ML-DFT-HSE06 predicts that an orthorhombic calcium pentafluoroaluminate(010) slab (P2₁2₁2₁) (from the bulk band edges) has an ionization potential of 10.8 eV.